Machine-learning estimates, not calculations

Fm-3m Ac(110) on Im-3m Ta(110) by ML-estimated r²SCAN+rVV10 => ideal work of separation 2.26 J/m^2
Fm-3m TiN(100) on I4/mmm SnF4(001) by ML-estimated r²SCAN+rVV10 (remark: this method failed a lab check: work of separation) => ideal work of separation 1.14 J/m^2
ZrPtGe(100)/Mo2C(010) junction by ML-estimated r²SCAN+rVV10 => ideal work of separation 4.6 J/m^2
NbB2(10-11)/KH(100) junction by ML-estimated r²SCAN+rVV10 (remark: this method failed a lab check: work of separation) => ideal work of separation 0.8 J/m^2
ZrSi(010)/TaN(10-10) (P-6m2) junction by ML-estimated r²SCAN+rVV10 => ideal work of separation 1.72 J/m^2
Nb5B6(010)/Pd3Sn(100) junction by ML-estimated r²SCAN+rVV10 => ideal work of separation 4.47 J/m^2
K(100)/NiSi2(110) junction by ML-estimated r²SCAN+rVV10 => ideal work of separation 1.1 J/m^2
Sn(100) in contact with B2O3(01−11) by ML-estimated r²SCAN+rVV10 (remark: this method failed a lab check: a work of adhesion's change between two substrates) => ideal work of separation 0.25 J/m^2
TaS2(0001)/Cu2CdSiTe4(110) junction by ML-estimated r²SCAN+rVV10 (remark: this method failed a lab check: work of separation) => ideal work of separation 0.44 J/m^2
Au(100)/Gd2BiO2(001) junction by ML-estimated r²SCAN+rVV10 => ideal work of separation 2.7 J/m^2
HfTe5(010)/CrB(111) junction by ML-estimated r²SCAN+rVV10 => ideal work of separation 0.8 J/m^2
P6/mmm NbB2(11-20) on Fm-3m Ag(110) by ML-estimated r²SCAN+rVV10 => ideal work of separation 2.37 J/m^2
NbIr3(110)/ZrIr3(100) junction by ML-estimated r²SCAN+rVV10 => ideal work of separation 5.95 J/m^2
Zr(0001)/Mg4Nb2O9(0001) junction by ML-estimated r²SCAN+rVV10 (remark: this method failed a lab check: work of separation) => ideal work of separation 1.45 J/m^2
HfSiS(001)/Co2MnSi(111) junction by ML-estimated r²SCAN+rVV10 => ideal work of separation 1.71 J/m^2
TaB(010)/Tb2O2Te(101) junction by ML-estimated r²SCAN+rVV10 (remark: this method failed a lab check: work of separation) => ideal work of separation 2.25 J/m^2
TaSb2(20-1)/Cu3VS4(110) junction by ML-estimated r²SCAN+rVV10 (remark: this method failed a lab check: work of separation) => ideal work of separation 0.83 J/m^2
Ba3SiO5(112)/Zr3GeO8(001) junction by ML-estimated r²SCAN+rVV10 => ideal work of separation 0.53 J/m^2
Co2MnGa(110)/Pt5Se4(001) junction by ML-estimated r²SCAN+rVV10 => ideal work of separation 2.19 J/m^2
PtSn2(110)/Ti2GaN(10-11) junction by ML-estimated r²SCAN+rVV10 => ideal work of separation 2.01 J/m^2
Ni2Si(001)/CoSi2(111) junction by ML-estimated r²SCAN+rVV10 => ideal work of separation 3.17 J/m^2
Pnnm CuSe2(010) on P4/mmm TiAl(101) by ML-estimated r²SCAN+rVV10 => ideal work of separation 2.12 J/m^2
Pm-3m RuAl(110) on P6/mmm YCo5(11-21) by ML-estimated r²SCAN+rVV10 => ideal work of separation 3.89 J/m^2
Cu(100)/Ir2Si(100) junction by ML-estimated r²SCAN+rVV10 => ideal work of separation 3.67 J/m^2